formula, theory, remark, work of separation (WoS) [J/m^2]
Fe2B(001) with a W2C(010) overlayer, ML-r2SCAN+rVV10, this method failed a lab check, 5.33
R-3 Y6WO12(11-20) on Cm ScGa3N4(010) [wurtzite (11-20)], ML-r2SCAN+rVV10, this method failed a lab check, 1.38
InPO4(011) with a Mo3Te4(10-11) overlayer, ML-r2SCAN+rVV10, this method failed a lab check, 0.65
AlGa3N4(010) [wurtzite (11-20)] with a SrWO4(112) overlayer, ML-r2SCAN+rVV10, this method failed a lab check, 1.21